Within ML-r²SCAN+rVV10, AgMg (110)/barium tungstate (101) (remark: this method failed a lab check) is found to have a work of separation (WoS) of 0.54 J/m². osmium (0001)/lithium aluminate (100) was studied in ML-r²SCAN+rVV10 (remark: this method failed a lab check), where its work of separation (WoS) equals 0.67 J/m². Ag(111) on Hf-ended HfB2(0001) (aluminium diboride structure) was studied in ML-r²SCAN+rVV10 (remark: this method failed a lab check), where its work of separation (WoS) equals 3.31 J/m². osmium (0001)/Ta-terminated Ta2AlC (0001) was studied in ML-r²SCAN+rVV10 (remark: this method failed a lab check), where its work of separation (WoS) equals 6.36 J/m². Within ML-r²SCAN+rVV10, copper (001)/β-gallia-type gallium oxide (010) (remark: this method failed a lab check) is found to have a work of separation (WoS) of 1.84 J/m². Cr(110) on Nb-ended NbB2(0001) (aluminium diboride structure) was studied in ML-r²SCAN+rVV10 (remark: this method failed a lab check), where its work of separation (WoS) equals 4.88 J/m². chromium (110)/barium tungstate (001) was studied in ML-r²SCAN+rVV10 (remark: this method failed a lab check), where its work of separation (WoS) equals 1.29 J/m². Within ML-r²SCAN+rVV10, ruthenium aluminide (110)/Ta-terminated tungsten carbide-type tantalum nitride (10−11) (remark: this method failed a lab check) is found to have a work of separation (WoS) of 4.44 J/m². Within ML-r²SCAN+rVV10, palladium (001)/thorium dioxide (110) (remark: this method failed a lab check) is found to have a work of separation (WoS) of 1.42 J/m². thallium (0001)/potassium chloride (001) was studied in ML-r²SCAN+rVV10 (remark: this method failed a lab check), where its work of separation (WoS) equals 0.24 J/m². tin (100)/dinickel silicide (210) was studied in ML-r²SCAN+rVV10 (remark: this method failed a lab check), where its work of separation (WoS) equals 1.99 J/m². gallium (010)/niobium carbide (001) was studied in ML-r²SCAN+rVV10 (remark: this method failed a lab check), where its work of separation (WoS) equals 1.56 J/m². Within ML-r²SCAN+rVV10, ruthenium aluminide (110)/Sr-terminated strontium zirconate (101) (remark: this method failed a lab check) is found to have a work of separation (WoS) of 1.12 J/m². Within ML-r²SCAN+rVV10, platinum (001)/N-terminated ditantalum nitride (11−21) (remark: this method failed a lab check) is found to have a work of separation (WoS) of 3.49 J/m². silver (111)/Ca-terminated calcium zirconate (010) was studied in ML-r²SCAN+rVV10 (remark: this method failed a lab check), where its work of separation (WoS) equals 0.78 J/m². Within ML-r²SCAN+rVV10, Ag(111) on GaPO4(01−12) (berlinite structure) (remark: this method failed a lab check) is found to have a work of separation (WoS) of 0.68 J/m². silver (001)/C-terminated molybdenum monocarbide (0001) was studied in ML-r²SCAN+rVV10 (remark: this method failed a lab check), where its work of separation (WoS) equals 2.71 J/m². Within ML-r²SCAN+rVV10, rhodium (001)/Sr-terminated strontium stannate (010) (remark: this method failed a lab check) is found to have a work of separation (WoS) of 1.18 J/m². copper (111)/iridium monosilicide (010) was studied in ML-r²SCAN+rVV10 (remark: this method failed a lab check), where its work of separation (WoS) equals 3.45 J/m². Within ML-r²SCAN+rVV10, cerium (111)/B-terminated molybdenum diboride (0001) (remark: this method failed a lab check) is found to have a work of separation (WoS) of 4.44 J/m². Within ML-r²SCAN+rVV10, potassium (110)/barium tungstate (001) (remark: this method failed a lab check) is found to have a work of separation (WoS) of 0.30 J/m². Co(0001) on Al-ended Ti3AlC2(0001) (312 MAX structure) was studied in ML-r²SCAN+rVV10 (remark: this method failed a lab check), where its work of separation (WoS) equals 3.85 J/m². Within ML-r²SCAN+rVV10, iridium (111)/Mo-terminated molybdenum monocarbide (0001) (remark: this method failed a lab check) is found to have a work of separation (WoS) of 5.89 J/m². Within ML-r²SCAN+rVV10, W(110) on C(111) (diamond structure) (remark: this method failed a lab check) is found to have a work of separation (WoS) of 2.99 J/m². Within ML-r²SCAN+rVV10, CoAl(110) on Sc-ended ScB2(0001) (aluminium diboride structure) (remark: this method failed a lab check) is found to have a work of separation (WoS) of 3.74 J/m². Within ML-r²SCAN+rVV10, rhodium (111)/corundum-type alumina (11−20) (remark: this method failed a lab check) is found to have a work of separation (WoS) of 1.54 J/m². Pt3Sn (111)/dititanium nitride (110) was studied in ML-r²SCAN+rVV10 (remark: this method failed a lab check), where its work of separation (WoS) equals 3.97 J/m². Within ML-r²SCAN+rVV10, zinc (0001)/tetragonal zirconia-type hafnium oxide (001) (remark: this method failed a lab check) is found to have a work of separation (WoS) of 0.48 J/m². CuAu (101)/La-terminated lanthanum oxyorthosilicate (010) was studied in ML-r²SCAN+rVV10 (remark: this method failed a lab check), where its work of separation (WoS) equals 0.84 J/m². Within ML-r²SCAN+rVV10, zinc (0001)/zinc metatitanate (10−14) (remark: this method failed a lab check) is found to have a work of separation (WoS) of 0.61 J/m². Within ML-r²SCAN+rVV10, cerium (111)/magnesium oxide (001) (remark: this method failed a lab check) is found to have a work of separation (WoS) of 0.81 J/m². Within ML-r²SCAN+rVV10, aluminum (111)/tantalum hemicarbide (01−11) (remark: this method failed a lab check) is found to have a work of separation (WoS) of 3.03 J/m².